Pd<sub>2</sub>LaKTe<sub>4</sub> (R-3m) by ML-PBEsol => ΔH<sub>f</sub> -0.82 eV/atom
filled skutterudite SnCo<sub>4</sub>Sb<sub>12</sub> by ML-rev-vdW-DF2 => ΔH<sub>f</sub> -0.11 eV/atom
V<sub>2</sub>Te (Pnma) by ML-r2SCAN => ΔH<sub>f</sub> -0.21 eV/atom
AcFrS<sub>2</sub> (R-3m) by ML-r²SCAN+rVV10 => ΔH<sub>f</sub> -2.16 eV/atom
WZrNiN<sub>4</sub> (P-1) by ML-r2SCAN => ΔH<sub>f</sub> -0.72 eV/atom
Y<sub>6</sub>SiBi<sub>4</sub> (C2/m) by ML-r2SCAN => ΔH<sub>f</sub> -0.95 eV/atom
B<sub>6</sub>TeSe<sub>3</sub>S<sub>2</sub> (C2/m) by ML-r2SCAN => ΔH<sub>f</sub> -0.24 eV/atom
Ho3Ag6Ga5 (Immm) by ML-r²SCAN+rVV10 => ΔH<sub>f</sub> -0.39 eV/atom
SnRb<sub>2</sub>I<sub>5</sub>Cl (P3) by ML-r²SCAN+rVV10 => ΔH<sub>f</sub> -1.14 eV/atom
CoLa<sub>2</sub>SrO<sub>6</sub> (C2/m) by ML-r²SCAN+U => ΔH<sub>f</sub> -2.81 eV/atom
BiBe<sub>2</sub>Ni<sub>4</sub>Co (Cm) by ML-r2SCAN => ΔH<sub>f</sub> -0.03 eV/atom
GaMg<sub>2</sub>Rh (Cmcm) by ML-r2SCAN => ΔH<sub>f</sub> -0.48 eV/atom
Ti<sub>2</sub>Sr<sub>3</sub>O<sub>7</sub> (Fmm2) by ML-r2SCAN => ΔH<sub>f</sub> -3.41 eV/atom
Ra<sub>3</sub>SiTe<sub>5</sub> (I4/mcm) by ML-r2SCAN => ΔH<sub>f</sub> -1.41 eV/atom
MnCu<sub>2</sub>AsSe<sub>4</sub> (I-4) by ML-r²SCAN+rVV10 => ΔH<sub>f</sub> -0.31 eV/atom
Sn<sub>4</sub>AsSe<sub>7</sub> (Cm) by ML-r²SCAN+rVV10 => ΔH<sub>f</sub> -0.34 eV/atom
ordered SrZn<sub>2</sub>Sb<sub>0.5</sub>As<sub>1.5</sub> (Pmm2) by ML-r2SCAN => ΔH<sub>f</sub> -0.71 eV/atom
Cs2Sc2Ga3P2O11 (P2/m) by ML-r2SCAN => ΔH<sub>f</sub> -2.56 eV/atom
SrCaB12O8N8 (C2) by ML-HSE06 => ΔH<sub>f</sub> -2.00 eV/atom
PbEuO<sub>20</sub> (Cm) by ML-r²SCAN+rVV10 => ΔH<sub>f</sub> -0.30 eV/atom
Cu<sub>2</sub>Y<sub>3</sub>B<sub>2</sub>N<sub>3</sub> (I4/mmm) by ML-r2SCAN => ΔH<sub>f</sub> -1.22 eV/atom
Y3Cu7Zn2 (R-3m) by ML-r2SCAN => ΔH<sub>f</sub> -0.23 eV/atom
FGeKS<sub>2</sub> (P2<sub>1</sub>/m) by ML-r2SCAN => ΔH<sub>f</sub> -1.43 eV/atom
RhFe<sub>4</sub>LaSr<sub>3</sub>BaO<sub>15</sub> (I4/mmm) by ML-r²SCAN+U => ΔH<sub>f</sub> -2.30 eV/atom